Formula  Space group  System  Functional  Ionization potential (IP) [eV]
beryllium carbide (Be$_{2}$C)  Fm$\bar{3}$m  (110) slab, from the bulk band edges  ML-HSE06 hybrid DFT  4.8
copper(II) orthovanadate (Cu$_{3}$V$_{2}$O$_{8}$)  P$\bar{1}$  (100) slab, from the bulk band edges  ML-HSE06 hybrid DFT  7.9